Surrogate-model predictions

ML-estimated r2SCAN+rVV10 predicts that a trirutile Bi$_2$MgO$_6$(100)/orthorhombic ScAlN$_2$(010) [wurtzite (10-10)] junction has a work of interfacial separation of 3 J/m2.
ML-estimated r2SCAN+rVV10 gives I41/amd YSi2(103) on Fm-3m HfC(100) a work of interfacial separation of 1.9 J/m2.